Estimated by a model fitted to DFT

Calculations on a cubic Nb3Sn(110)/cubic CoSi2(110) junction with ML-predicted r2SCAN+rVV10 yield a work of separation W_sep of 4.33 J/m².

Calculations on an orthorhombic Ca3SiO(001)/rhombohedral CuRhO2(10-14) junction with ML-predicted r2SCAN+rVV10 yield a work of separation W_sep of 3.54 J/m².

Calculations on Pm-3m BaSnO3(100) on I-42d MgSiAs2(001) with ML-predicted r2SCAN+rVV10 yield a work of separation W_sep of 1.74 J/m².

With ML-predicted r2SCAN+rVV10, we obtain for a tetragonal TiAlN2(001) [rock salt (100)]/tetragonal Hf2Si(211) junction a work of separation W_sep of 2.78 J/m².

Calculations on P63/mmc SrIn2P2(10-10) on Pm-3m KZnF3(110) with ML-predicted r2SCAN+rVV10 yield a work of separation W_sep of 0.42 J/m².

Calculations on P-3m1 Ti2O(01-11) on Fd-3m LaMg2(110) with ML-predicted r2SCAN+rVV10 yield a work of separation W_sep of 1.91 J/m².

Calculations on a low-BaSi2O5(100)/B3 AlSb(111)B junction with ML-predicted r2SCAN+rVV10 yield a work of separation W_sep of 0.88 J/m².

Calculations on P-3m1 Co2AlSi2(0001) on R-3 CrI3(0001) with ML-predicted r2SCAN+rVV10 (remark: this method failed a lab check: work of separation) yield a work of separation W_sep of 0.45 J/m².

Calculations on a cubic Mg2Sn(110)/rhombohedral RbPrSe2(10-14) junction with ML-predicted r2SCAN+rVV10 yield a work of separation W_sep of 0.65 J/m².

With ML-predicted r2SCAN+rVV10, we obtain for a β-Mn-type Mo3Al2C(110)/cubic Rb2PbCl6(110) junction (remark: this method failed a lab check: work of separation) a work of separation W_sep of 1.66 J/m².

With ML-predicted r2SCAN+rVV10, we obtain for F-43m AlAs(110) on Pm-3m BaZrO3(110) a work of separation W_sep of 1.71 J/m².

Calculations on a trigonal SiTe2(0001)/cubic LaCd(111) junction with ML-predicted r2SCAN+rVV10 yield a work of separation W_sep of 1.96 J/m².